# Neural-network predictions for known or invented materials (not calculations)

Cu2Cr2Mg5 (P-1); ML-DFT-HSE06; estimated E_gap: 0.00 eV
Tc3S4H (P2_1/c, No. 14); ML-DFT-HSE06; estimated E_gap: 1.70 eV
Ga12Sb6P3Se4S8 (P312); ML-DFT-HSE06; estimated E_gap: 1.13 eV
Ba14CoPO16 (Pmmm, No. 47); ML-DFT-HSE06; estimated E_gap: 1.76 eV
Sr2IrTaO6 (P-1, No. 2); ML-DD-RSH-CAM with spin-orbit coupling; estimated E_gap: 3.81 eV
Sr2IrC (P4/mmm, No. 123); ML-DFT-HSE06; estimated E_gap: 0.00 eV
Al2CS (C222, No. 21); ML-DFT-HSE06; estimated E_gap: 2.27 eV
AlSn4Se6 (Cc); ML-DFT-HSE06; estimated E_gap: 0.10 eV
HgFeF5 (C2/c, No. 15); ML-DD-RSH-CAM with spin-orbit coupling; estimated E_gap: 6.87 eV
KCdCl3 (Pnma, No. 62); ML-DFT-HSE06; estimated E_gap: 5.02 eV
LuHf2TaC4 (Imm2); ML-DFT-HSE06; estimated E_gap: 0.00 eV
KZnInAs2 (I-4m2, No. 119); ML-HSE06+D3; estimated E_gap: 0.81 eV
AlSeO4 (R-3, No. 148); ML-DFT-HSE06; estimated E_gap: 5.53 eV
C6H9ClS2 (Pbcn); ML-DFT-HSE06; estimated E_gap: 4.23 eV
Ca2ScCoO6 (C2/c, No. 15); ML-DFT-HSE06; estimated E_gap: 1.50 eV
Co2SnSe (I-42d, No. 122); ML-DFT-HSE06; estimated E_gap: 0.00 eV
BaPd2Si2 (I4/mmm, No. 139); ML-DFT-HSE06; estimated E_gap: 0.00 eV
Ti2Pt2GeSi (Pm, No. 6); ML-DFT-HSE06; estimated E_gap: 1.55 eV
RaNi2(AsO4)2 (R-3); ML-DFT-HSE06; estimated E_gap: 4.76 eV
Ba3ZnSb2O9 (P-3, No. 147); ML-DFT-HSE06; estimated E_gap: 3.30 eV
Ba3CrZr2O9 (C2/m, No. 12); ML-DFT-HSE06; estimated E_gap: 2.12 eV
C5H8ClN3 (C2/m, No. 12); ML-DFT-HSE06; estimated E_gap: 4.50 eV
K3LuCl6 (P2_1/c, No. 14); ML-DFT-HSE06; estimated E_gap: 6.93 eV
MgVO2 (R-3m, No. 166); ML-DFT-HSE06; estimated E_gap: 3.21 eV